# Values estimated by a neural network for possibly hypothetical materials

We ran ML-r2SCAN meta-GGA on tetragonal Y2Ti2O5S2 (YTOS) (space group No. 139) (at T = 300 K) and found that its 4ph percentage of the scattering rate of heat-carrying modes is 7.2.
When tetragonal NaLuF4 (sodium lutetium fluoride) (space group No. 141) (at T = 300 K) is calculated with ML-r2SCAN meta-GGA, the 4ph percentage of the scattering rate of heat-carrying modes is 11.4.
We ran ML-r2SCAN meta-GGA on trigonal Mg2As2O7 (magnesium pyroarsenate) (space group No. 147) (at T = 300 K) and found that its 4ph percentage of the scattering rate of heat-carrying modes is 9.0.
We ran ML-r2SCAN meta-GGA on LiY(SO4)2 (space group P-4m2) (at 300 K) and found that its 4ph percentage of the scattering rate of heat-carrying modes is 13.8.